Estimated by a model fitted to DFT

* bixbyite In2O3, Mo on the In site next to a Cr atom at an interstitial site: ML-estimated HSE06 fixed-charge binding energy for Mo_In(+1) + Cr_i(+1) → Mo_In–Cr_i(+2) 0.34 eV
* beta-Si3N4 [P63/m], N substituting for Si next to the B-on-Si substitution: surrogate HSE06 binding energy of the neutral pair 1.7 eV
* fluorite CaF2, substitutional C on the F site with one S atom in place of a host F atom as its nearest neighbour: ML-predicted HSE06 stabilization energy of the pair in C_F(+2) + S_F(0) → C_F–S_F(+2) 4.37 eV
* cubic ZnTe, K substituting for Zn with the Sc_Zn substitutional defect as its nearest neighbour: ML-estimated HSE06 pair binding energy for a Fermi level at the conduction band's bottom -0.11 eV
* baddeleyite-type HfO2, interstitial N next to interstitial N: ML-HSE06 complex binding energy, N_i(-3) + N_i(-1) → N_i–N_i(-4) -0.04 eV
* Cu2O [Pn-3m], single La atom replacing Cu next to the Ga-on-Cu substitution: ML-HSE06 binding energy (positive if they attract) (Ga_Cu(0) + La_Cu(0) → Ga_Cu–La_Cu(0)) 0.29 eV
* zinc-blende InP, substitutional yttrium on the indium sublattice beside a gallium atom occupying a phosphorus site: surrogate HSE06 complex binding energy with E_F at the conduction band's bottom -0.1 eV
* InGaZnO4 [P2/m], Ge at a Ga site paired with a Cr interstitial, an ordered alloy: ML-predicted HSE06 energy gain upon Ge_Ga(+1) + Cr_i(+2) → Ge_Ga–Cr_i(+3) -0.72 eV
* orthorhombic Si2N2O, Nb_Si-K_i complex: surrogate HSE06 neutral binding energy 3 eV
* cubic Sc2O3 [Ia-3], first-neighbour pair formed by one Y atom in place of a host Sc atom and W substituting for Sc: estimated HSE06 neutral-state association energy 0.19 eV
* wurtzite ZnO, 1NN complex of a single N interstitial with a single Na atom replacing Zn: ML-HSE06 binding energy evaluated at the conduction band's bottom -0.34 eV
* sapphire (Al2O3), substitutional carbon on the oxygen sublattice next to interstitial cobalt: ML-predicted HSE06 reaction energy gain for C_O(+2) + Co_i(+2) → C_O–Co_i(+4) -0.08 eV